Estimates from a network trained on simulations for materials that may not exist (not calculations).

GeSiS4 in I-4, As on Si's site, in the growth that favours it most / ML-r2SCAN with HSE06 band edges (remark: further charges may be stable) / formation energy with Fermi level in mid gap: 1.0 eV
MgCa3O4 in Cmmm, aluminum atom occupying a magnesium lattice site (Al_Mg), in the growth that favours it most / ML-r2SCAN with HSE06 band edges (remark: further charges may be stable) / formation energy with Fermi level in mid gap: -0.2 eV
ordered Ga0.75Al0.25Sb in I-42m, missing gallium atom (v_Ga), in the growth that favours it most / ML-r2SCAN with HSE06 band edges (remark: further charges may be stable) / formation energy with Fermi level in mid gap: 1.7 eV
HfV2MoO10 in Pmn21, interstitial Na, in the growth that favours it most / ML-r2SCAN with HSE06 band edges (remark: further charges may be stable) / formation energy with Fermi level in mid gap: -0.7 eV
HgAg2GeTeS3 in Cm, carbon interstitial defect (C_i) / an ML model of the study of a defect (r2SCAN+rVV10, against HSE06's band edges) (remark: further charges may be stable) / defect's formation energy in mid-gap, under the growth that favours it: 3.4 eV
Tl4SiCS6 in P-1, boron atom occupying a carbon lattice site (B_C) / an ML model of the study of a defect (r2SCAN+rVV10, against HSE06's band edges, with one trapped carrier's self-interaction removed) (remark: further charges may be stable) / defect's formation energy in mid-gap, under the growth that favours it: -0.2 eV
MgTe in F-43m, hydrogen interstitial defect (H_i), in the growth that favours it most / ML-r2SCAN+rVV10 with HSE06 band edges (remark: further charges may be stable) / formation energy with Fermi level in mid gap: 2.0 eV
SnZnCu2Te2Se2 in C2, fluorine atom occupying a selenium lattice site (F_Se), in the growth that favours it most / ML-r2SCAN+rVV10 with HSE06 band edges (remark: further charges may be stable) / formation energy with Fermi level in mid gap: 1.5 eV
Hg2BaAs2 in I41/amd, hydrogen interstitial defect (H_i) / an ML model of the study of a defect (r2SCAN+rVV10, against HSE06's band edges) (remark: further charges may be stable) / defect's formation energy in mid-gap, under the growth that favours it: 1.2 eV
GaBO3 in R-3c, missing oxygen atom (v_O), in the growth that favours it most / ML-r2SCAN with HSE06 band edges (remark: further charges may be stable) / formation energy with Fermi level in mid gap: 2.1 eV
U3PbTl4O12 in Im-3m, chlorine atom occupying an oxygen lattice site (Cl_O) / an ML model of the study of a defect (r2SCAN, against HSE06's band edges) (remark: further charges may be stable) / defect's formation energy in mid-gap, under the growth that favours it: 1.6 eV
MoMgO4 in I41/a, iron atom occupying a magnesium lattice site (Fe_Mg), in the growth that favours it most / ML-r2SCAN with HSE06 band edges (remark: further charges may be stable) / formation energy with Fermi level in mid gap: 0.0 eV
BeAg2SiS4 in I-4, gallium atom occupying a beryllium lattice site (Ga_Be), in the growth that favours it most / ML-r2SCAN with HSE06 band edges (remark: further charges may be stable) / formation energy with Fermi level in mid gap: 0.7 eV
ZnTe in P6422, hydrogen interstitial defect (H_i) / an ML model of the study of a defect (r2SCAN+rVV10, against HSE06's band edges) (remark: further charges may be stable) / defect's formation energy in mid-gap, under the growth that favours it: 1.9 eV
RhSc3O6 in R-3, native rhodium interstitial (Rh_i) / an ML model of the study of a defect (r2SCAN, against HSE06's band edges) (remark: further charges may be stable) / defect's formation energy in mid-gap, under the growth that favours it: 5.2 eV
Sr6CaHfB6O18 in R-3, germanium atom occupying a boron lattice site (Ge_B), in the growth that favours it most / ML-r2SCAN with HSE06 band edges (remark: further charges may be stable) / formation energy with Fermi level in mid gap: 1.6 eV
Zn16S15 in Pc, Zn vacancy, in the growth that favours it most / ML-r2SCAN+rVV10 with HSE06 band edges (remark: further charges may be stable) / formation energy with Fermi level in mid gap: 0.4 eV
Ga2S5 in Cc, missing gallium atom (v_Ga), in the growth that favours it most / ML-r2SCAN+rVV10 with HSE06 band edges (remark: further charges may be stable) / formation energy with Fermi level in mid gap: 0.7 eV
anti-Ruddlesden–Popper Bi2Ca4O, carbon atom occupying an oxygen lattice site (C_O), in the growth that favours it most / ML-r2SCAN+rVV10 with HSE06 band edges (remark: further charges may be stable) / formation energy with Fermi level in mid gap: 1.8 eV
Al2GeTe in I-42d, Zn on Al's site / an ML model of the study of a defect (r2SCAN+rVV10, against HSE06's band edges) (remark: further charges may be stable) / defect's formation energy in mid-gap, under the growth that favours it: 0.4 eV
BaSi2O5 in Pnma, aluminum atom occupying a silicon lattice site (Al_Si), in the growth that favours it most / ML-r2SCAN with HSE06 band edges (remark: further charges may be stable) / formation energy with Fermi level in mid gap: 0.6 eV
ordered Mg0.5Cd0.5Te in Cm, platinum interstitial defect (Pt_i), in the growth that favours it most / ML-r2SCAN+rVV10 with HSE06 band edges (remark: further charges may be stable) / formation energy with Fermi level in mid gap: 2.1 eV
WTa2Ba4O12 in P3m1, fluorine atom occupying an oxygen lattice site (F_O), in the growth that favours it most / ML-r2SCAN with HSE06 band edges (remark: further charges may be stable) / formation energy with Fermi level in mid gap: -0.8 eV
WSrO4 in P4/nbm, nitrogen atom occupying an oxygen lattice site (N_O), in the growth that favours it most / ML-r2SCAN with HSE06 band edges (remark: further charges may be stable) / formation energy with Fermi level in mid gap: 2.2 eV